Machine-learning estimates, not calculations

HfSiS (001) [P4/nmm]/Ge2ON2 (010) [Cmc21] stack | ML-predicted r²SCAN+rVV10 (remark: this method failed a lab check: work of separation) | ideal work of separation 0.47 J/m^2
CoSi (100) [P213]/Ni (100) [Fm-3m] stack | ML-predicted r²SCAN+rVV10 | ideal work of separation 3.99 J/m^2